In place of calculations or measurements, all entries below give a machine-learned model's estimate of what the named method would yield. Some random noise has been added.

Entry for the vacancy-centred AsSb2V cluster in Si (Fd-3m): ML-estimated HSE06 total neutral-cluster binding energy = 5.2 eV.
The ML-estimated HSE06 value of the binding energy (separated minus paired, all defects neutral) for SiGe, ordered as zinc blende (the real alloy is random) with the Hf_i defect sitting right next to an extra Hf atom between lattice sites is 1.6 eV.
Within the ML-estimated HSE06 approximation, the interstitial detachment energy (cost of moving the added interstitial far from the cluster, all species neutral) for one Co atom in an interstitial position trapped by a vacancy decorated with four P on adjacent substitutional sites in germanium takes the value about 4.1 eV.
The ML-estimated HSE06 number for the pairwise binding energy of a complex of the Al interstitial and Cr at a site normally held by Si at nearest-neighbour separation in SiGe (remark: all defects neutral) is 2.4 eV.
Question: For the defect in silicon made by adding Mo at an interstitial site to the dopant-decorated vacancy Ge4V, what is the interstitial detachment energy (cost of moving the added interstitial far from the cluster, all species neutral) in ML-estimated HSE06? Answer: 2.5 eV.
Note on the first-neighbour pair formed by O at an interstitial site and interstitial Mo in silicon: pair binding strength (energy by which the neutral pair lies below its separate neutral constituents) with ML-estimated HSE06 is 0.3 eV.
Note that the ML-estimated HSE06 binding energy for the Ba-on-Ge substitution and Au at a site normally held by Ge on neighbouring sites in Ge (Fd-3m) (remark: all defects neutral) is about 1.5 eV.
